Machine-learning estimates

ML-r2SCAN shifted to the HSE06 gap run on Tl₃In(TaO₄)₂ (C2/m) finished: estimated absorption onset relative to the band gap = 0.504 eV
ML-r2SCAN+U shifted to the HSE06 gap run on La₃BiMn₈O₂₀ (Pm) finished: estimated absorption onset relative to the band gap = 0.102 eV
ML-r2SCAN shifted to the HSE06 gap run on RbK₂Zn₂F₇ (I4/mmm) finished: estimated absorption onset relative to the band gap = 1.494 eV
ML-r2SCAN shifted to the HSE06 gap run on Cs2Na5Pu2F17 (P1) finished: estimated absorption onset relative to the band gap = 0.307 eV
ML-r2SCAN+rVV10 shifted to the HSE06 gap run on Bi₂TeSeI₂ (Cm) finished: estimated absorption onset relative to the band gap = 0.261 eV
ML-r2SCAN+rVV10 shifted to the HSE06 gap run on Sr₂Hf₁₂B₄H₁₈Pt₃O₂₀ (P2₁) finished: estimated absorption onset relative to the band gap = 0.222 eV
ML-r2SCAN shifted to the HSE06 gap run on Y₃RhO₆ (R-3) finished: estimated absorption onset relative to the band gap = 0.099 eV
ML-r2SCAN shifted to the HSE06 gap run on Cs₃BaCa₂Cl₉ (P-3m1) finished: estimated absorption onset relative to the band gap = 0.141 eV
ML-r2SCAN+U+rVV10 shifted to the HSE06 gap run on RbTiBr₃ (C2/m) finished: estimated absorption onset relative to the band gap = 0.153 eV
ML-r2SCAN+U+rVV10 shifted to the HSE06 gap run on CaMn₄(GeO₃)₄Cl₂ (C2/c) finished: estimated absorption onset relative to the band gap = 0.771 eV
ML-r2SCAN+rVV10 shifted to the HSE06 gap run on CuMgCsTe₃ (Cm) finished: estimated absorption onset relative to the band gap = 0.165 eV
ML-r2SCAN shifted to the HSE06 gap run on Li₂CdGeAsS₂O₄ (Pmn2₁) finished: estimated absorption onset relative to the band gap = 0.157 eV
ML-r2SCAN+U shifted to the HSE06 gap run on zinc orthosilicate (Pnma) finished: estimated absorption onset relative to the band gap = 0.462 eV
ML-r2SCAN+U shifted to the HSE06 gap run on CaY₆Mn₈CrP₄O₃₄ (P-1) finished: estimated absorption onset relative to the band gap = 0.088 eV
ML-r2SCAN shifted to the HSE06 gap run on Li₂MgZrO₄ (Ama2) finished: estimated absorption onset relative to the band gap = 0.635 eV
ML-r2SCAN+U shifted to the HSE06 gap run on NaLiCo4P6O20 (P21/m) finished: estimated absorption onset relative to the band gap = 0.319 eV
ML-r2SCAN+U shifted to the HSE06 gap run on Fr₂KCoF₆ (Immm) finished: estimated absorption onset relative to the band gap = 0.534 eV
ML-r2SCAN+U shifted to the HSE06 gap run on FeScVF6 (C2) finished: estimated absorption onset relative to the band gap = 0.127 eV
ML-r2SCAN+rVV10 shifted to the HSE06 gap run on Cs2Mg3SiAs4 (C222) finished: estimated absorption onset relative to the band gap = 0.356 eV
ML-r2SCAN shifted to the HSE06 gap run on Na5Gd4Ge4O16F (I-4) finished: estimated absorption onset relative to the band gap = 0.166 eV
ML-r2SCAN shifted to the HSE06 gap run on CsRb₃Cd₂Pb₂ (Pm) finished: estimated absorption onset relative to the band gap = 0.315 eV
ML-r2SCAN+rVV10 shifted to the HSE06 gap run on Zn₂GaO₂N (P6₃mc) finished: estimated absorption onset relative to the band gap = 0.000 eV
ML-r2SCAN+U shifted to the HSE06 gap run on CoV₂Te₂O₁₀ (P-1) finished: estimated absorption onset relative to the band gap = 0.130 eV
ML-r2SCAN+rVV10 shifted to the HSE06 gap run on WMo₃Te₆Se₂ (P3m1) finished: estimated absorption onset relative to the band gap = 0.814 eV
ML-r2SCAN shifted to the HSE06 gap with spin–orbit coupling run on TiBeGe₂OsO₈ (P6₃/m) finished: estimated absorption onset relative to the band gap = 0.071 eV
ML-r2SCAN+rVV10 shifted to the HSE06 gap run on Rb₃Bi₂ScSe₆ (C2/m) finished: estimated absorption onset relative to the band gap = 0.407 eV
ML-r2SCAN shifted to the HSE06 gap run on Si₃SnO₈ (R-3m) finished: estimated absorption onset relative to the band gap = 0.790 eV
ML-r2SCAN shifted to the HSE06 gap run on Tl2Ga4Te9 (P4/m) finished: estimated absorption onset relative to the band gap = 0.289 eV
ML-r2SCAN shifted to the HSE06 gap with spin–orbit coupling run on KSc(SO₄)₂ (I-4) finished: estimated absorption onset relative to the band gap = 0.036 eV
ML-r2SCAN shifted to the HSE06 gap run on K₁₀Zn₁₈SeO₂₆ (P-1) finished: estimated absorption onset relative to the band gap = 0.093 eV
ML-r2SCAN+rVV10 shifted to the HSE06 gap run on CsLiOS (P3m1) finished: estimated absorption onset relative to the band gap = 0.345 eV
ML-r2SCAN+rVV10 shifted to the HSE06 gap run on MnSnI₄ (C2/m) finished: estimated absorption onset relative to the band gap = 0.353 eV